ML-r²SCAN gives HfAlLa (Cmcm) a permittivity at 633 nm (ε1) of -0.4.
ML-r²SCAN predicts that Sr2SnTe4 (P21/c) has a r2SCAN gap without the coupling of 0.87 eV.
ML-r2SCAN+U gives CaNi3(GeO3)4 (R32) a Debye temperature of the mean phonon frequency of 758 K.
ML-HSE predicts that MnY2SeS3 (P1) has an electronic polarisability of 24.4 Å³ per formula unit.
ML-r²SCAN gives Pd2W3B3 (P2/m) a cohesive energy of 6.63 eV/atom.
ML-r²SCAN gives Y6Ag5Nb (Aea2) an interband ε2 (2 eV) of 12.0.
ML-HSE gives Ca2MnN2 (Cmc21) a birefringence of 0.199.
ML-r²SCAN predicts that PdAgF6 (P-1) has an electron density of states mass of 10.5 m_e.
ML-r2SCAN with spin–orbit coupling predicts that Mg2AuAlTe4 (C2/m) has a valence spin splitting of 0.00 meV.
ML-r²SCAN gives LaIn3 (Pmmn) a reflectance (450 nm) of 62.6 %.
ML-r2SCAN+U gives Sr3FeO4F (I4/mcm) a magnetisation of 0.001 T.
ML-r²SCAN predicts that Sc3Zr2Fe (P4/mmm) has a wavelength (dip in reflectance) of 463 nm.